Rough figures, taken from calculations and perturbed at random

1. baddeleyite-type hafnia, O vacancy (VO): approximate HSE (1-/2-) level relative to the valence band maximum 5.56 eV
2. gallium(III) nitride (GaN), Fe–O defect pair (FeGa–ON): approximate HSE binding energy ((Fe_Ga-O_N) (q = 0) from Fe_Ga (q = -1) + O_N (q = +1), energy released on pairing) 1.04 eV
3. α-quartz SiO2 (P3221), Hf on Si's site next to interstitial Cu: approximate HSE binding energy (neutral defects, energy released on pairing) 0.99 eV
4. sapphire (aluminum oxide), Cl–La defect pair (ClO–LaAl): approximate HSE (remark: Cl_O–La_Al(-1) has rearranged away from the named sites; the host may rearrange around Cl_O–La_Al(-1); the host may rearrange around Cl_O(-1)) binding energy (Fermi energy at the conduction band edge, energy released on pairing) 0.83 eV
5. zircon-type hafnium orthosilicate, F–N defect pair (FO–NO): approximate HSE (remark: F_O–N_O(+5) may not be converged; the host may rearrange around F_O–N_O(+5)) (5+/3+) level relative to the valence band maximum 0.53 eV
6. wurtzite BeO (P63mc), B on Be's site next to a vacancy of O: approximate HSE (remark: B_Be–v_O(-3) can rearrange into a lower defect; B_Be–v_O can rearrange into a lower defect) (1-/3-) level relative to the valence band maximum 8.36 eV
7. beta-Si3N4 (P63/m), Mg on Si's site next to a vacancy of N: approximate HSE binding energy (Fermi energy at the conduction band edge, energy released on pairing) -1.04 eV
8. cubic boron arsenide (F-43m), Si–vacancy defect pair (SiB–VB): approximate HSE binding energy (Fermi energy at the conduction band edge, energy released on pairing) 1.65 eV
9. silicon (Si), Al–B defect pair (AlSi–BSi): approximate HSE (remark: Al_Si–B_Si(0) may not be converged) binding energy ((Al_Si-B_Si) (q = 0) from Al_Si (q = -1) + B_Si (q = -1) + 2 h⁺, energy released on pairing) 0.67 eV
10. monoclinic ZrO2 (P21/c), Ca on Zr's site next to La on Zr's site: approximate HSE (remark: the host may rearrange around Ca_Zr–La_Zr(+2); the host may rearrange around Ca_Zr–La_Zr(0)) (2+/0) level relative to the valence band maximum 0.47 eV
11. Si2N2O (Cmc21), B on Si's site next to a vacancy of O: approximate HSE binding energy ((B_Si-V_O) (q = -1) from B_Si (q = -1) + V_O (q = 0), energy released on pairing) 0.23 eV
12. lanthana (La2O3) (P-3m1), interstitial Co (Co_i) diffusion, hexagonal, singly positive, unpaired electrons: 2: approximate HSE migration energy in the (0 0 1) plane 1.21 eV
13. aluminum arsenide (AlAs), O–Si defect pair (OAs–SiAl): approximate HSE binding energy ((O_As-Si_Al) (q = +2) from O_As (q = +1) + Si_Al (q = +1), energy released on pairing) -0.87 eV
14. 4H-silicon carbide, Ge–F defect pair (Ge_Si–F_i): approximate HSE binding energy (Fermi energy at mid-gap, energy released on pairing) 0.33 eV
15. gallium antimonide (GaSb), interstitial Br (Br_i) diffusion, singly negative: approximate r²SCAN (remark: In r2SCAN, at the highest saddle, a mostly filled level lies 0.26 eV above the host's conduction edge, so with that method's gap the defect may not hold this charge there) Em (3D) 0.64 eV
16. rhombohedral LaAlO3 (R-3c), N on O's site next to a vacancy of La: approximate HSE binding energy (Fermi energy at mid-gap, energy released on pairing) -0.36 eV